Sc-Pd-In compound ScPd2In3 (Cmcm); ML-r2SCAN; elastic constant C66 40.2 GPa
CaY5CoNi2Ag (Pm); ML-r2SCAN; elastic constant C66 25.9 GPa
Na3Cd2TaO6 (C2/m); ML-r2SCAN; elastic constant C66 62.7 GPa
ScZn2In2CuW2 (P4/mmm); ML-r2SCAN; elastic constant C66 55.2 GPa
Hf2GeSeN4O14 (P-1); ML-r2SCAN+rVV10; elastic constant C66 21.9 GPa
Ca4ScZnIn2Au2 (Cmcm); ML-r2SCAN; elastic constant C66 28.2 GPa
Ti-Pd-Zn-Sn compound TiPd4Zn2Sn (P4/mmm); ML-r2SCAN; elastic constant C66 9.0 GPa
La-Ni-Au compound La4Ni3Au (Pmm2); ML-r2SCAN; elastic constant C66 16.8 GPa
CaMg16NiSn6O34 (Cm); ML-r2SCAN; elastic constant C66 72.4 GPa
calcium indium nitride (Ca3In2N4) (C2/m); ML-r2SCAN; elastic constant C66 54.8 GPa
La-Al-Au-In compound La3Al2Au3In (Amm2); ML-r2SCAN; elastic constant C66 40.7 GPa
Ag2GeTe2Se (Cmc21); ML-r2SCAN+rVV10 and r2SCAN; elastic constant C66 12.9 GPa
Ni-Ir-Au compound Ni10IrAu5 (Pbcm); ML-r2SCAN; elastic constant C66 82.6 GPa
yttrium zinc germanide (Y2Zn3Ge) (Pmc2_1); ML-r2SCAN; elastic constant C66 67.7 GPa
lanthanum yttrium copper telluride (La2YCuTe5) (Cmc2_1); ML-r2SCAN+rVV10; elastic constant C66 35.5 GPa
Pu-Zn-Ga compound Pu5Zn2Ga (I4/mcm); ML-r2SCAN; elastic constant C66 29.3 GPa